At the ML-r2SCAN shifted to the HSE06 gap level, monoclinic Pd$_3$CeRa$_4$O$_{12}$ (C2/m, No. 12) shows a predicted onset above band gap of 0.093 eV. According to ML-r2SCAN shifted to the HSE06 gap, monoclinic TaNa$_2$F$_7$ (C2/c, No. 15) has a predicted onset above band gap of 0.098 eV. According to ML-r2SCAN shifted to the HSE06 gap, monoclinic NaMgH$_3$ (sodium magnesium hydride) (P2$_1$/c, No. 14) has a predicted onset above band gap of 0.500 eV. According to ML-r2SCAN+U shifted to the HSE06 gap, Rb4Co7(PO4)6 (Cm) has a predicted onset above band gap of 0.347 eV. At the ML-r2SCAN shifted to the HSE06 gap level, Sr2V2O7 (P-1) shows a predicted onset above band gap of 0.046 eV. According to ML-r2SCAN+rVV10 shifted to the HSE06 gap, tetragonal Ag$_3$Cr$_2$S$_4$O$_{15}$ (I$\bar{4}$, No. 82) has a predicted onset above band gap of 0.092 eV. According to ML-r2SCAN shifted to the HSE06 gap, monoclinic SnBiBr$_5$ (Cm, No. 8) has a predicted onset above band gap of 0.252 eV. According to ML-r2SCAN+rVV10 shifted to the HSE06 gap, monoclinic In$_2$Ba$_3$As$_4$ (C2/c, No. 15) has a predicted onset above band gap of 0.181 eV. At the ML-r2SCAN+U+rVV10 shifted to the HSE06 gap level, rhombohedral Mn$_3$CdBr$_8$ (R$\bar{3}$m, No. 166) shows a predicted onset above band gap of 0.718 eV. At the ML-r2SCAN+rVV10 shifted to the HSE06 gap level, monoclinic CeTlS$_2$Cl (P2$_1$/m, No. 11) shows a predicted onset above band gap of 0.178 eV. According to ML-r2SCAN shifted to the HSE06 gap, tetragonal Pa$_2$MgO$_6$ (P4$_2$/mnm, No. 136) has a predicted onset above band gap of 0.369 eV. According to ML-r2SCAN+rVV10 shifted to the HSE06 gap, CaH2SCl2 (Cmc21) has a predicted onset above band gap of 0.205 eV. At the ML-r2SCAN+rVV10 shifted to the HSE06 gap level, monoclinic Hg$_6$S$_4$ClF$_4$ (P2/c, No. 13) shows a predicted onset above band gap of 0.273 eV. According to ML-r2SCAN+U shifted to the HSE06 gap, tetragonal BiMoO$_9$P$_2$ (P4/ncc, No. 130) has a predicted onset above band gap of 0.312 eV. According to ML-r2SCAN+rVV10 shifted to the HSE06 gap, orthorhombic ZnLi$_2$I$_3$Br (Pmn2$_1$, No. 31) has a predicted onset above band gap of 0.081 eV. At the ML-r2SCAN shifted to the HSE06 gap level, triclinic Zn$_2$Te$_4$O$_{10}$ (P$\bar{1}$, No. 2) shows a predicted onset above band gap of 0.134 eV.